Estimates for ideal, clean interfaces

Pa (110) [I4/mmm] on BaGeO3 (001) [P2_12_12_1] by surrogate r2SCAN+rVV10 (remark: this method failed a lab check: work of separation) → ideal work of separation (W_sep) 1.38 J/m²
Sb (0001) [R-3m] on Co2AlSi2 (01-11) [P-3m1] by surrogate r2SCAN+rVV10 → ideal work of separation (W_sep) 1.03 J/m²
DyH2 (111) [Fm-3m] on RuGa2 (010) [Fddd] by surrogate r2SCAN+rVV10 (remark: this method failed a lab check: work of separation) → ideal work of separation (W_sep) 2.05 J/m²
In (101) [I4/mmm] on Zr2InN (0001) [P6_3/mmc] by surrogate r2SCAN+rVV10 → ideal work of separation (W_sep) 3.15 J/m²
TiN (100) [Fm-3m] on InTe (100) [Fm-3m] by surrogate r2SCAN+rVV10 → ideal work of separation (W_sep) 1 J/m²
CoSn2 (101) [I4/mcm] on Ti (10-10) [P6_3/mmc] by surrogate r2SCAN+rVV10 → ideal work of separation (W_sep) 3.26 J/m²
TbZn (110) [Pm-3m] on Ge (111) [Fd-3m] by surrogate r2SCAN+rVV10 (remark: this method failed a lab check: work of separation) → ideal work of separation (W_sep) 2.18 J/m²
Cmcm Pd3Te2(021) on Im-3m W(111) by surrogate r2SCAN+rVV10 → ideal work of separation (W_sep) 3.83 J/m²
Cu3NbS4 (110) [P-43m] on RbDyO2 (10-14) [R-3m] by surrogate r2SCAN+rVV10 → ideal work of separation (W_sep) 0.91 J/m²
Pm-3m VTc(110) on P63/mmc V2GaC(0001) by surrogate r2SCAN+rVV10 → ideal work of separation (W_sep) 5.7 J/m²
P-6m2 NbN(10-10) on Fm-3m LaMg3(100) by surrogate r2SCAN+rVV10 → ideal work of separation (W_sep) 2.44 J/m²
FeF2 (101) [P4_2/mnm] on GeSe (100) [Pnma] by surrogate r2SCAN+rVV10 → ideal work of separation (W_sep) 0.44 J/m²